We used a machine-learned model to estimate what the named method would give for every value below; these are not calculations or measurements. Some random noise has been added.

The value we adopt for the estimated r2SCAN+rVV10 work of separation (relaxed, with the impurity staying on whichever surface gives the lower energy) of Cr(110) on LiTaO3(10-10) (lithium niobate structure) with 9.9e14 atoms/cm² of S where the two meet (remark: this method failed a lab check: a work of adhesion's change between two substrates) is 0.5 J/m².
The entry for W(110) on rhombohedral perovskite-type LaAlO3(11-20) with 8.7 atoms/nm² of N trapped beneath the film (remark: not checked against measurements) records the estimated r2SCAN work of adhesion (energy per area to part the interface into relaxed surfaces, leaving the impurity where the energy is lower) as 1.2 J/m².
The relaxed separation work (lower of the values for leaving the impurity on the film or on the substrate) that estimated r2SCAN+rVV10 assigns to the interface between Au(001) and ScB2(10-11) (aluminium diboride structure) containing 5.7e14 H atoms per square centimetre (remark: this method has passed no lab check, and failed one on pairs that react) is 1.7 J/m2.
Note on the Ni(111)/BaF2(111) (fluorite structure) junction incorporating 9.1e14 S atoms per square centimetre (remark: this method failed a lab check: a work of adhesion's change between two substrates): relaxed work of adhesion with estimated r2SCAN+rVV10 is 0.3 J/m2.
The estimated r2SCAN functional places the work of adhesion (energy per area to part the interface into relaxed surfaces, leaving the impurity where the energy is lower) for Ba(110) on Sc2O3(110) (bixbyite structure) with O impurities at 6.6e14 cm⁻² between them (remark: not checked against measurements) at 0.9 J/m².
The estimated r2SCAN data give the interfacial work of separation for a film of TiN(001) on FeSi-type CoSi(001) with 5.2 Al atoms per square nanometre at the interface (remark: not checked against measurements) as 0.89 J/m2.
Note that the estimated r2SCAN+rVV10 work of separation (relaxed separated slabs minus the joined interface, per unit area, with the impurity on its preferred side) for Pd(111)/wurtzite-type ZnO(11-20) with an amount of N equivalent to 0.85 ML between film and substrate (remark: this method failed a lab check: a work of adhesion's change between two substrates) is 0.4 J/m².
Estimated r2SCAN+rVV10 predicts the relaxed interfacial work of separation for Pb(111) deposited over an amount of Mn equivalent to 0.43 ML on Zr-ended 211 MAX-type Zr2SnC(0001) (remark: this method has passed no lab check, and failed one on pairs that react) to be 2.7 J/m2.
Estimated r2SCAN+rVV10 | Pb(111) in contact with rock salt-type MgO(110) across an interface containing 6.7 atoms/nm² of N (remark: this method failed a lab check: a work of adhesion's change between two substrates) | interfacial work of separation (both surfaces relaxed, impurity retained by the one that binds it more strongly) | 0.6 J/m²
For the Ag(001)/Si-ended A15-type V3Si(111) interface with 6.2 Cr atoms per square nanometre (remark: this method has passed no lab check, and failed one on pairs that react), the estimated r2SCAN+rVV10 relaxed separation work (lower of the values for leaving the impurity on the film or on the substrate) is 2.67 J/m².
With estimated r2SCAN+rVV10, the film-substrate work of separation (including relaxation, with the impurity remaining on the surface where it is more stable) for Al(111) on Ti-ended Ti5Si3(0001) (Mn5Si3 structure) with 4.2e14 atoms/cm² of B trapped beneath the film (remark: this method has passed no lab check, and failed one on pairs that react) is 2.4 J/m².
For the Pb(001)/WO2(111) (tugarinovite structure) stack with 0.89 ML of S between the layers (remark: not checked against measurements), estimated r2SCAN gives the relaxed work of adhesion as 0.8 J/m².
If estimated r2SCAN+rVV10 is used for the Cu3Au(111)/Co-ended FeSi-type CoSi(111) junction incorporating 13.1 atoms/nm² of Cl (remark: this method has passed no lab check, and failed one on pairs that react), the resulting relaxed separation energy per unit area is about 1.83 J/m2.
What does estimated r2SCAN+rVV10 give for the work of adhesion (energy per area to part the interface into relaxed surfaces, leaving the impurity where the energy is lower) of the Al(111)/wurtzite-type AlN(10-10) junction incorporating S at a dose of 4.9e14 cm^-2 (remark: this method failed its lab check)? 1.7 J/m2.
For the film-substrate work of separation (including relaxation, with the impurity remaining on the surface where it is more stable) for the Cu(111)-on-zircon-type HfSiO4(101) interface carrying C at a coverage of 0.56 ML (remark: not checked against measurements), the estimated r2SCAN value is 0.02 J/m2.
For the W(110)-on-N-ended TaN(10-12) (tungsten carbide structure) interface carrying 14.0 atoms/nm² of O (remark: not checked against measurements), the estimated r2SCAN relaxed separation work (lower of the values for leaving the impurity on the film or on the substrate) is 1.1 J/m2.
